We used a machine-learned model to estimate what the named method would give for every value below; these are not calculations or measurements. Some random noise has been added.

Applied to the Mg(0001)/Ti2N(111) boundary decorated with 5.5 atoms of C per square nanometre (remark: not checked against measurements), estimated r2SCAN gives the relaxed adhesion energy (work per area to split the interface, minimized over which surface keeps the impurity) as 2.1 J/m2.
We consider a complex of lanthanum-site phosphorus and an interstitial fluorine atom in hexagonal La2O3 (P-3m1), for which the estimated HSE06 E_bind for neutral pair from neutral constituents (isolated defects minus complex) is 3.8 eV.
In the case of O at an interstitial site at the interface of NiB on Si(110) (remark: an idealized interface), the best-site segregation energy (interface minus semiconductor interior) from estimated r2SCAN is -1.1 eV.
For a system consisting of substitutional Mg on the Si site at the boundary between Si(110) and a film of Er3Si5 (remark: an idealized interface), the estimated r2SCAN interfacial dopant segregation energy is -2.9 eV.
With exchange and correlation described by estimated r2SCAN, the relaxed separation work for Ru(0001) on B-terminated HfB2(0001) with 1/3 ML of O trapped beneath the film (remark: not checked against measurements) is about 1.91 J/m2.
The binding energy (positive if they attract) (between neutral defects) obtained with estimated HSE06 for a vacancy–antimony defect pair (V$_\text{Zn}$–Sb$_\text{Zn}$) in SeZn is 3.1 eV.
